Machine-learning estimates, not calculations

rutile GeO2, nearest-neighbor pair of a potassium interstitial and antimony in place of one germanium atom by ML-HSE06 → binding energy when E_F lies at the conduction band's bottom -0.24 eV
polar orthorhombic HfO2, Fe_i interstitial beside a F interstitial by ML-HSE06 → binding energy for E_F pinned at mid-gap 0.44 eV
zinc-blende ZnS, vacancy on the S sublattice and substitutional I on the S site side by side by ML-HSE06 → defect-pair binding energy for I_S(+1) + v_S(-1) → I_S–v_S(0) 0.9 eV
ZB GaAs, Li on Ga's site next to interstitial Cu by ML-estimated HSE06 → binding energy for Li_Ga(-2) + Cu_i(+1) → Li_Ga–Cu_i(-1) 1.08 eV
wurtzite GaN, nearest-neighbour configuration of an extra Mn atom between lattice sites and an extra Li atom between lattice sites by estimated HSE06 → binding energy associated with Li_i(+1) + Mn_i(0) → Li_i–Mn_i(+1) 0.27 eV
diamond-cubic silicon, interstitial vanadium diffusion, q = -1 by ML-predicted HSE06 → migration barrier 1.42 eV
4H-SiC, titanium at a silicon site paired with a C_i interstitial by estimated HSE06 → complex binding energy, Ti_Si(0) + C_i(-2) → Ti_Si–C_i(-2) 1.52 eV
β-Ga2O3, I on O's site next to Te on O's site by surrogate HSE06 (remark: shallow levels aren't counted) → position of the +5/+3 level above the VBM 0.54 eV